Surrogate-model predictions

Within ML-predicted r²SCAN+rVV10, the gallium (010)/tantalum monoboride (101) interface (remark: this method has passed no lab check, and failed one on pairs that react) is found to have a work of separation (WoS) of 2.85 J/m².

strontium zirconate (110) [Pm-3m]/silica (01-11) [P3₂21] was studied in ML-predicted r²SCAN+rVV10, where its work of interfacial separation equals 2.51 J/m².

Within ML-predicted r²SCAN+rVV10, titanium disilicide (010) [Fddd]/Sb₂Te₂Se (0001) [R-3m] (remark: this method failed a lab check: work of separation) is found to have a work of interfacial separation of 0.69 J/m².

Fm-3m K2Se(111) on P-3m1 CaI2(0001) was studied in ML-predicted r²SCAN+rVV10, where its work of interfacial separation equals 0.15 J/m².